Rough figures, taken from calculations and perturbed at random.

The approximate r2SCAN+rVV10 with HSE06 band edges result for the conduction band step from CdS to HfSe₂ of HfSe₂(0001) on top of hexagonal CdS(112̄0) is -0.74 eV.
Based on approximate r2SCAN (VASP, on a learned potential's structure, cutoff ev: 450, mesh ang: 32, semicore: True), the grain boundary segregation energy per defect for Mo Σ3(112) with C_i at GB site 1 is estimated at -1.85 eV.
Modelling Fm-3m HfO2(110) on R-3c Ga2O3(01-12) with approximate r2SCAN+rVV10 with HSE06 band edges, one finds that the conduction band step from Ga₂O₃ to HfO₂ is about 0.5 eV.
In approximate r2SCAN+rVV10 with HSE06 band edges, the valence band step from PtO₂ to CdSe associated with cubic CdSe(110) on top of PtO₂(010) is 0.62 eV.
The approximate DFT-HSE06 number for the binding energy for neutral defects (isolated defects minus complex) of a tin-for-gallium substitution complexed with a tin-for-gallium substitution in zinc-blende gallium monoarsenide (F4̄3m, No. 216) is about -0.31 eV.
If approximate r2SCAN+rVV10 with HSE06 band edges is used for Sr₃P₂O₈(0001) on top of Y₂MoO₆(110), the resulting valence band step from Y₂MoO₆ to Sr₃P₂O₈ is -0.7 eV.
The approximate r2SCAN+rVV10 with HSE06 band edges valence band step from CdS to Rb₂S₅ for P212121 Rb2S5(001) on P63mc CdS(10-10) is -0.15 eV.
Estimated grain boundary segregation energy per defect for the Cu Σ3(112) GB with two O interstitials (sites 1 and 3) (approximate r2SCAN (Ansatz, on a learned potential's structure, mesh ang: 32)): -1.29 eV.
The approximate DFT-HSE06 value of the binding energy for neutral defects (isolated defects minus complex) for a tin-for-indium substitution complexed with an aluminum-for-zinc substitution in monoclinic InGaZnO₄ (indium gallium zinc oxide) (P2/m, No. 10, long-range-ordered alloy) is about -0.06 eV.
Here the free energy of grain boundary segregation for Re in the Ta matrix (T = 700 K) is given by approximate DFT-r2SCAN as about -0.1 eV.
[approximate DFT-r2SCAN] The ΔE (substituting for Ga in bulk GaN, relative to the main interface site) for interfacial Be occupying Al or Ga lattice sites in the Al₀.₂₅Ga₀.₇₅N/GaN(0001) heterostructure (2.85×10¹⁴/cm²) is about -0.05 eV.
Method: approximate r2SCAN+rVV10 with HSE06 band edges; property: EF − Ev at the interface; structure: monolayer arsenene on NiSi2(111) (remark: the sheet didn't stay whole; this method failed a lab check: a barrier's change between two contacts, against spectra); value: 1.67 eV.
The three-dimensional diffusion barrier (upper limit) that approximate DFT-r2SCAN assigns to interstitial titanium (Tiᵢ) diffusion in trigonal La₂O₃ (lanthanum sesquioxide) (P3̄m1, No. 164, hexagonal, q=+4) (remark: The lowest form's or the saddle's largest moves, in the smaller cell and then in HSE06, add up to over 0.8 Å, so HSE06's value is less sure) is about 2.35 eV.
We report the approximate DFT-HSE06 metastable (1-/2-) level's depth below the conduction band minimum for hydrogen at an interstitial site complexed with a nitrogen vacancy in beta-trisilicon tetranitride as about 2.60 eV.
For reference, the approximate r2SCAN+rVV10 with HSE06 band edges valence band step from phosphorene to MgPSe₃ for the phosphorene/MgPSe₃ vdW heterojunction (remark: this method failed a lab check: barrier for holes) is -1.0 eV.
